Machine-learning estimates, not calculations

formula; space group; system; method; remark; result
monoclinic hafnium oxide; P21/c, No. 14; W–C defect pair (W_Hf–C_i); surrogate HSE06 hybrid DFT; shallow levels aren't counted; (5+/4+) CTL above the VBM 2.16 eV
α-Al2O3; R-3c; Se on O's site next to Zr on Al's site; surrogate HSE06 hybrid DFT; shallow levels aren't counted; (4+/3+) CTL above the VBM 0.06 eV
ZnO (zinc oxide); -; Ga–F defect pair (Ga_Zn–F_i); surrogate HSE06 hybrid DFT; shallow levels aren't counted; (1+/0) CTL above the VBM 0.03 eV
4H-SiC; P63mc; Ge on C's site next to Sc on Si's site; surrogate HSE06 hybrid DFT; shallow levels aren't counted; (3+/2+) CTL above the VBM 0.14 eV